Estimates, from a fitted model

# ML-estimated formation enthalpy [eV/atom]; ML-estimated Debye temperature [K]; ML-estimated room-temperature thermal conductivity [W m⁻¹ K⁻¹]; ML-estimated mean atomic volume [Å^3]; ML-estimated modulus of rigidity [GPa]
C2/m Co2O3, -1.3, 576, 15, 9.18, 98
EuBrS, -2.1, 196, 1.7, 26.6, 18.3
Ce2Te4Br2O11, -2.0, 260, 1.7, 17.62, 25.9
Cs0.068K0.012Ca1.01O2, -2.3, 477, 3.1, 13.26, 44.3
HoAs5O14, -1.8, 385, 3.3, 13.32, 36.5
Os2Ta, -0.16, 333, 17, 15.35, 137
chlorine pentafluoride, -0.71, 184, 1.1, 14.99, 5.1
YbAlMo, -0.25, 262, 9, 19.47, 45.8
Y2Sc3Cl5O5, -3.4, 351, 4.4, 18.24, 29.6
IOTb, -3.0, 204, 2.9, 24.0, 24.4
Li2Nb4O11, -2.8, 480, 2.8, 11.39, 59
NaH7O4, -1.2, 408, 1.7, 8.45, 12.4
InHF2, -1.7, 168, 1.5, 15.23, 6.6
EuMn3Co12B18, -0.39, 651, 12, 8.66, 134
La2FeBi7, -0.43, 144, 7.0, 29.1, 20.8
Ba4Sr4Se3O17, -2.4, 364, 1.3, 15.18, 43.1
P3Au, -0.11, 297, 5.8, 19.17, 41.5
Ce3In16Co3Ag, -0.31, 219, 24, 22.7, 34.7
Ti2Al3, -0.43, 580, 30, 16.16, 76
Rb2Ga2O4, -2.1, 342, 4.2, 16.41, 32.8
Mn2Mo3O13, -1.9, 332, 3.1, 15.00, 25.9
Nd2Cd17, -0.20, 217, 26, 22.3, 28.6
Rb2NaLuBr6, -2.1, 146, 0.63, 34.3, 8.8
R-3m Tl1.76Na0.04S, -0.35, 104, 0.54, 28.3, 7.4
Si14H10, 0.05, 399, 11, 16.91, 20.3
BaAlFeO4, -2.8, 394, 3.3, 15.26, 38.2
CuHfP2, -0.8, 370, 14, 15.71, 69
gold(III) sulfide, 0.00, 165, 3.1, 21.8, 14.3
R-3 Be2O4Pb, -2.1, 464, 6.8, 10.17, 71
Rb4CdF6, -2.8, 227, 1.1, 20.4, 14.2
TaIrGd4, -0.35, 167, 1.9, 26.4, 25.7